Machine-learning estimates, not calculations

ML-predicted r2SCAN+rVV10 predicts that hexagonal Ru(0001)/monoclinic TaSe3(001) has a work of separation of 2.14 J/m2. ML-predicted r2SCAN+rVV10 predicts that orthorhombic TaNi3(010)/tetragonal CuBSe2(101) (remark: this method failed a lab check: work of separation) has a work of separation of 2.75 J/m2. ML-predicted r2SCAN+rVV10 predicts that hexagonal Mg(0001)/hexagonal MnSb(10-11) has a work of separation of 1.62 J/m2. ML-predicted r2SCAN+rVV10 predicts that hexagonal Ti2InN(0001)/cubic ZrO2(111) (remark: this method failed a lab check: work of separation) has a work of separation of 2.46 J/m2. ML-predicted r2SCAN+rVV10 gives a RuAl(110)/CdF2(111) stack (remark: this method failed a lab check: a work of adhesion's change between two substrates) a work of separation of 1.1 J/m2. ML-predicted r2SCAN+rVV10 gives hexagonal SrAg5(0001)/cubic NdB6(111) a work of separation of 1.63 J/m2. ML-predicted r2SCAN+rVV10 gives cubic InTe(111)/rhombohedral MgAl2Se4(0001) (remark: this method failed a lab check: work of separation) a work of separation of 0.2 J/m2. ML-predicted r2SCAN+rVV10 gives P4/mmm CuAu(110) on Fd-3m YIr2(111) a work of separation of 3.08 J/m2. ML-predicted r2SCAN+rVV10 gives Pm-3m Ti3AlN(110) on P42/mnm Bi2MgO6(110) (remark: this method failed a lab check: work of separation) a work of separation of 9.3 J/m2. ML-predicted r2SCAN+rVV10 predicts that orthorhombic TaB(010)/cubic CdS(110) (remark: this method failed a lab check: work of separation) has a work of separation of 2.31 J/m2. ML-predicted r2SCAN+rVV10 predicts that cubic PtIn2(111)/orthorhombic SnS(100) (remark: this method failed a lab check: work of separation) has a work of separation of 0.7 J/m2. ML-predicted r2SCAN+rVV10 gives cubic TbAs(100)/cubic NiMnSb(111) a work of separation of 2 J/m2. ML-predicted r2SCAN+rVV10 predicts that orthorhombic NiSi(001)/cubic Si(100) (remark: this method failed a lab check: work of separation) has a work of separation of 2.34 J/m2. ML-predicted r2SCAN+rVV10 predicts that Cmcm LaRh(010) on I4/mcm Hf2Ge(211) has a work of separation of 2.45 J/m2. ML-predicted r2SCAN+rVV10 predicts that orthorhombic YSi(001)/tetragonal TaRu(101) has a work of separation of 2.88 J/m2. ML-predicted r2SCAN+rVV10 gives cubic Co(100)/hexagonal Pt2B(0001) a work of separation of 4.16 J/m2.